ML-r2SCAN gives LiK2SbF6 in Fm-3m, #225 an estimated lowest direct bandgap including spin-orbit interaction of 4.7 eV.

ML-HSE06 predicts that Ga2Tl2Sb2O7 in P-3m1, #164 has an estimated lowest direct bandgap including spin-orbit interaction of 4.0 eV.

ML-r²SCAN+rVV10 gives Tl4RbKCs6Br12 in P4_2mc, #105 an estimated lowest direct bandgap including spin-orbit interaction of 3.2 eV.

ML-HSE06 gives GaSr2Ge2As5 in P1, #1 an estimated lowest direct bandgap including spin-orbit interaction of 0.8 eV.

ML-GW (G₀W₀@r²SCAN) gives Hg2InPN4 in Pmn21 an estimated lowest direct bandgap including spin-orbit interaction of 1.4 eV.

ML-HSE06 gives Mn2RbCl5 in I4/mcm, #140 an estimated lowest direct bandgap including spin-orbit interaction of 5.3 eV.

ML-HSE06 predicts that Cu2CeRb2Te4 in C2/m, #12 has an estimated lowest direct bandgap including spin-orbit interaction of 0.7 eV.

ML-r²SCAN+rVV10 gives TiDySbO6 in Cmcm, #63 (remark: 4f levels left out) an estimated lowest direct bandgap including spin-orbit interaction of 3.1 eV.